Estimated by a model fitted to DFT

| Formula | Symmetry | System | Theory | Remark | Result |
|---|---|---|---|---|---|
| β-Si3N4 | P63/m | O on N's site next to Re on Si's site | ML-HSE06 | - | association energy for O_{N} (q = +1) + Re_{Si} (q = +2) -> (O_{N}-Re_{Si}) (q = +3) (positive = bound) -1.59 eV |
| 4H-SiC | - | complex formed by the K interstitial and a P-for-C substitution (Kᵢ–P_{C}) | ML-predicted HSE06 | - | association energy for P_{C} (q = +1) + Kᵢ (q = +1) -> (P_{C}-Kᵢ) (q = +2) (positive = bound) -0.35 eV |
| alpha-Al₂O₃ | - | complex formed by a Li-for-Al substitution and an As-for-O substitution (Li_{Al}–As_{O}) | ML-HSE06 | shallow levels aren't counted | (+3/+4) CTL above the VBM 0.91 eV |
| w-AlN | - | complex formed by a S-for-N substitution and a Ga-for-N substitution (S_{N}–Ga_{N}) | ML-HSE06 | - | association energy for Ga_{N} (q = +1) + S_{N} (q = +1) -> (Ga_{N}-S_{N}) (q = +2) (positive = bound) -0.12 eV |
| monoclinic HfO₂ | P2₁/c | complex formed by the Ni interstitial and the K interstitial (Niᵢ–Kᵢ) | ML-HSE06 | - | association energy for Kᵢ (q = +1) + Niᵢ (q = +3) -> (Kᵢ-Niᵢ) (q = +4) (positive = bound) -0.56 eV |
| diamond cubic Si | - | complex formed by the K interstitial and a substitutional Se dopant (Kᵢ–Se_{Si}) | ML-predicted HSE06 | - | association energy for Se_{Si} (q = 0) + Kᵢ (q = +1) + e⁻ -> (Se_{Si}-Kᵢ) (q = 0) (positive = bound) 0.56 eV |
| zinc-blende CdTe | F-43m | interstitial Sn diffusion, +1 charge state | estimated r2SCAN | - | migration barrier 0.72 eV |
| wurtzite GaN | P6₃mc | interstitial Co diffusion, neutral | ML-predicted HSE06 | - | migration barrier 0.65 eV |
| monoclinic ZrO₂ | P2₁/c | complex formed by a Sc-for-Zr substitution and a Ba-for-Zr substitution (Sc_{Zr}–Ba_{Zr}) | ML-HSE06 | - | association energy for Ba_{Zr} (q = -2) + Sc_{Zr} (q = -1) -> (Ba_{Zr}-Sc_{Zr}) (q = -3) (positive = bound) -0.16 eV |
| Hf1 O4 Zr1 | Pc | complex formed by a Ta-for-Zr substitution and a Ge-for-Zr substitution (Ta_{Zr}–Ge_{Zr}), atomically ordered alloy | ML-estimated HSE06 | - | association energy for Ge_{Zr} (q = -2) + Ta_{Zr} (q = -1) -> (Ge_{Zr}-Ta_{Zr}) (q = -3) (positive = bound) -0.05 eV |
| ZB GaAs | - | complex formed by the N interstitial and a Mg-for-Ga substitution (Nᵢ–Mg_{Ga}) | surrogate HSE06 | - | association energy for Mg_{Ga} (q = -1) + Nᵢ (q = -1) -> (Mg_{Ga}-Nᵢ) (q = -2) (positive = bound) -0.06 eV |
| diamond (C) | - | complex formed by a substitutional S dopant and a substitutional Cr dopant (S_{C}–Cr_{C}) | surrogate HSE06 | - | association energy for Cr_{C} (q = 0) + S_{C} (q = 0) -> (Cr_{C}-S_{C}) (q = 0) (positive = bound) 2 eV |
| rutile GeO2 | P42/mnm | Cd on Ge's site next to interstitial Co | surrogate HSE06 | shallow levels aren't counted | acceptor ionization energy (-1/0) 3.23 eV |
| Ga1 In1 O4 Zn1 | P2/m | complex formed by a Nb-for-In substitution and an Al-for-Ga substitution (Nb_{In}–Al_{Ga}), atomically ordered alloy | surrogate HSE06 | - | association energy for n-type limit, EF = Ec (positive = bound) 0.04 eV |
| tetragonal SrTiO₃ | I4/mcm | complex formed by an O vacancy defect and a Mn-for-Sr substitution (Vac_{O}–Mn_{Sr}) | estimated HSE06 | - | association energy for Fermi level at the host's own trapped hole's level (positive = bound) 0.22 eV |
| monoclinic Ga₂O₃ | - | complex formed by the vanadium interstitial and a Zr-for-Ga substitution | surrogate HSE06 | shallow levels aren't counted | (+1/+2) CTL above the VBM 3.49 eV |